Estimated by a model fitted to DFT

Immm RbO(011) on R-3m SrZrN2(10-14)
functional: ML-predicted r²SCAN+rVV10
ideal work of separation (W_sep): 0.36 J/m²

potassium(110)/litharge-structured tin monoxide (001) stack
functional: ML-predicted r²SCAN+rVV10
remark: this method failed a lab check: a work of adhesion's change between two substrates
separation work: 0.32 J/m²

orthorhombic zirconium monosilicide (001)/tetragonal CaGeN₂(100)
functional: ML-predicted r²SCAN+rVV10
remark: this method failed a lab check: work of separation
ideal work of separation (W_sep): 2.67 J/m²

rhombohedral boron suboxide (101̄1)/trigonal Mg₄Nb₂O₉(0001)
functional: ML-predicted r²SCAN+rVV10
ideal work of separation (W_sep): 2.32 J/m²

cubic lutetium oxide (110)/tetragonal barium calcium tungstate (112)
functional: ML-predicted r²SCAN+rVV10
ideal work of separation (W_sep): 1.42 J/m²

hexagonal tantalum diboride (101̄1)/cubic PrMg₂(110)
functional: ML-predicted r²SCAN+rVV10
ideal work of separation (W_sep): 2.76 J/m²

monoclinic Ta₆S(001)/cubic Co₂MnSn(110)
functional: ML-predicted r²SCAN+rVV10
ideal work of separation (W_sep): 4.4 J/m²

rhombohedral cesium oxide (101̄4)/rhombohedral RbTmS₂(101̄1)
functional: ML-predicted r²SCAN+rVV10
ideal work of separation (W_sep): 0.52 J/m²

trigonal SrMg₂Sb₂(0001)/hexagonal tungsten disulfide (0001)
functional: ML-predicted r²SCAN+rVV10
ideal work of separation (W_sep): 0.41 J/m²

zinc(0001)/matlockite-structured lanthanum oxychloride (001) stack
functional: ML-predicted r²SCAN+rVV10
remark: this method failed a lab check: a work of adhesion's change between two substrates
separation work: 0.34 J/m²

hexagonal scandium diboride (0001)/trigonal platinum ditelluride (0001)
functional: ML-predicted r²SCAN+rVV10
ideal work of separation (W_sep): 2.02 J/m²

rhombohedral diyttrium carbide (0001)/orthorhombic BaPd(111)
functional: ML-predicted r²SCAN+rVV10
ideal work of separation (W_sep): 1.62 J/m²